- SrCa2B12O21 (Pm, No. 6): ML-HSE06 predicted electronic band gap 7.5 eV
- ZrAs4S8 (P63/mmc, No. 194): ML-HSE06 predicted electronic band gap 1.2 eV
- NiCoMnMo4B7N7OS7Br3Cl3 (P3, No. 143): ML-HSE06 predicted electronic band gap 1.3 eV
- Nb6SnSe (I4mm, No. 107): ML-HSE06 predicted electronic band gap 0.0 eV
- CuNb(PO4)2 (P-421m, No. 113): ML-HSE06 predicted electronic band gap 1.6 eV
- Ga5Rh3Se12 (Cm, No. 8): ML-HSE06 predicted electronic band gap 1.3 eV
- Ca5Al2Ru2PbO15 (P-1, No. 2): ML-HSE06 predicted electronic band gap 2.2 eV
- ZnY4Se2S (P2/m): ML-HSE06 predicted electronic band gap 0.0 eV
- CsSb6O13 (Pmm2, No. 25): ML-HSE06 predicted electronic band gap 2.1 eV
- Al10Si3N6 (R3m, No. 160): ML-HSE06 predicted electronic band gap 0.0 eV
- SrY2S4 (P1): ML-HSE06 predicted electronic band gap 2.8 eV
- Mg4TeSe3 (I-42m, No. 121): ML-HSE06 predicted electronic band gap 3.3 eV
- Sc9Bi2RhF18 (Cmcm, No. 63): ML-HSE06 predicted electronic band gap 0.6 eV
- Rb2Cr5O16 (C2/c, No. 15): ML-HSE06 predicted electronic band gap 3.5 eV
- Ta2S5 (C2/c, No. 15): ML-DD-RSH-CAM with spin-orbit coupling predicted electronic band gap 0.9 eV
- Ni8Cu7In3 (Amm2, No. 38): ML-HSE06 predicted electronic band gap 0.0 eV
- BaRu4O8 (I4/m, No. 87): ML-HSE06 predicted electronic band gap 0.2 eV
- Ta6Ti2RuN2O6 (P2, No. 3): ML-HSE06 predicted electronic band gap 0.0 eV
- Mg23SnN16 (P1, No. 1): ML-HSE06 predicted electronic band gap 1.2 eV
- Rb2WO3(SeO3) (P213, No. 198): ML-HSE06 predicted electronic band gap 5.3 eV
- Cd2Ge2AsP3 (C2): ML-DD-RSH-CAM with spin-orbit coupling predicted electronic band gap 1.4 eV
- SbNH3F6 (C2/c, No. 15): ML-HSE06 predicted electronic band gap 7.5 eV
- YSb2 (Cc, No. 9): ML-HSE06 predicted electronic band gap 0.0 eV
- La2PdPt3Sb4 (P-4m2, No. 115): ML-HSE06 predicted electronic band gap 0.0 eV
- Rb2KWO3F3 (P-1, No. 2): ML-HSE06 predicted electronic band gap 5.8 eV
- Ag2InAsSe4 (P1): ML-HSE06 predicted electronic band gap 1.0 eV
- SrWO3F2 (P21, No. 4): ML-GW (G0W0@r2SCAN) predicted electronic band gap 6.5 eV
- K2ZrSnTe4 (Pbcm, No. 57): ML-HSE06 predicted electronic band gap 0.9 eV
- Mg4Zn2Ni3O9 (Fm-3m, No. 225): ML-HSE06 predicted electronic band gap 4.5 eV
- dicalcium pyrophosphate (Ca2P2O7) (P-1, No. 2): ML-HSE06 predicted electronic band gap 7.3 eV
- Mg5Se4Te (Cmc21, No. 36): ML-HSE06 predicted electronic band gap 3.3 eV
- MnRhIn6 (P4/mmm): ML-HSE06 predicted electronic band gap 0.0 eV